Output of a DFT surrogate (not simulated directly):

compound  symmetry  case  method  work function [eV]
Fe4GaIn3  Pmmm  (112) surface  ML-DFT (r2SCAN)  4.4